{"compound": "1L ZrS2/TiTe2", "method": "ML-r2SCAN+rVV10", "unrelaxed work of separation [J/m²]": 0.26}
{"compound": "1L SnS/Ga(010)", "method": "ML-r2SCAN+rVV10", "unrelaxed work of separation [J/m²]": 0.96}
{"compound": "monolayer PtTe2 on Sc(0001)", "method": "ML-r2SCAN+rVV10", "unrelaxed work of separation [J/m²]": 2.25}
{"compound": "1L PtS2/Mg(10-10)", "method": "ML-r2SCAN+rVV10", "unrelaxed work of separation [J/m²]": 1.71}
{"compound": "1L Bi2Se3/Ta(110)", "method": "ML-r2SCAN+rVV10", "unrelaxed work of separation [J/m²]": 5.49}
{"compound": "1L SnO/1T-TaS2", "method": "ML-r2SCAN+rVV10", "unrelaxed work of separation [J/m²]": 0.24}
{"compound": "1L antimonene/Ti(0001)", "method": "ML-r2SCAN+rVV10", "unrelaxed work of separation [J/m²]": 2.21}
{"compound": "monolayer BiOBr on Cu(110)", "method": "ML-r2SCAN+rVV10", "unrelaxed work of separation [J/m²]": 0.55}
{"compound": "1L α-In2Se3 (tetrahedral In down)/Rh(100)", "method": "ML-r2SCAN+rVV10", "unrelaxed work of separation [J/m²]": 3.16}
{"compound": "monolayer BiOBr on Ti2CCl2", "method": "ML-r2SCAN+rVV10", "unrelaxed work of separation [J/m²]": 0.23}
{"compound": "1L Bi2Se3/Hf(0001)", "method": "ML-r2SCAN+rVV10", "unrelaxed work of separation [J/m²]": 5.18}
{"compound": "1L α-In2Se3 (tetrahedral In down)/As(01-12)", "method": "ML-r2SCAN+rVV10", "unrelaxed work of separation [J/m²]": 0.28}